ML-HSE06 with spin–orbit coupling predicts that the interface of In₀.₃₁₂₅Ga₀.₆₈₇₅As with GaAs on InP(001) (remark: this method failed a lab check) has a band offset CBM(GaAs) − CBM(In₀.₃₁₂₅Ga₀.₆₈₇₅As) of 0.2 eV.
ML-r²SCAN+rVV10 gives Fm-3m Ag(100) on P3121 GeO2(10-11) (remark: this method failed a lab check) a work of interfacial separation of 1.5 J/m2.
ML-r²SCAN+rVV10 gives tetragonal BaTe₃(101) with a cubic Fe(110) overlayer (remark: this method failed a lab check) a work of interfacial separation of 2.2 J/m2.
ML-r²SCAN predicts that Zr4MoIr3 (space group I4/mmm) has a Drude plasma energy ħΩ_p of 4.1 eV.
ML-r²SCAN with HSE06 band edges gives Ca5Sb3 on Si(110) (remark: this method failed a lab check) a Φ_Bn of 0.5 eV.
ML-r²SCAN with HSE06 band edges gives 3C-SiC(100) with a Ti₂Ga₃ overlayer (remark: this method failed a lab check) a Φ_Bn of 0.4 eV.
ML-r²SCAN gives Sc₄GeC₂S (space group P6̄m2) a predicted band-gap energy of 0.0 eV.
ML-HSE06 with spin–orbit coupling predicts that the interface of MgSe with In₀.₃₇₅Al₀.₆₂₅P on GaAs(110) (remark: this method failed a lab check) has a band offset CBM(In₀.₃₇₅Al₀.₆₂₅P) − CBM(MgSe) of -0.2 eV.
ML-r²SCAN with HSE06 band edges predicts that a V_O center in Be₂Se₃O₈ (space group P1̄) (Δμ at the growth limit of lowest defect ΔH_f) (remark: further charges may be stable) has a formation energy for E_F in the middle of the band gap of 1.7 eV.
an ML model of the study of adsorption in HSE06 (starting from r²SCAN+rVV10's structures) gives a (201̄)-oriented surface of NbAl₄O₈ (space group C2/m) a ΔE_S* (HSE06) of -0.5 eV.
ML-r²SCAN predicts that a (110)-oriented surface of Cd₄BaGe₂ (space group Cmmm) has a surface energy σ of 0.6 J/m2.
ML-r²SCAN gives Mn₃N₄Ge (space group I4/mmm) a ΔH_f of -0.4 eV atom⁻¹.
ML-r²SCAN+rVV10 gives pyrochlore La₂Zr₂O₇(110) with an orthorhombic Pb₃O₄(110) overlayer (remark: this method failed a lab check) a work of interfacial separation of 0.7 J/m2.
ML-r²SCAN predicts that TaK₃Se₂S₂ (space group Fmm2) has a high-frequency dielectric constant ε_∞ (r2SCAN) of 3.8.
ML-r²SCAN predicts that InGa₂AuBa (space group I4mm) has a bulk modulus of 57 GPa.
ML-r²SCAN gives Ir₄Bi₃Y₉N₂ (space group P4/mmm) a G of 41 GPa.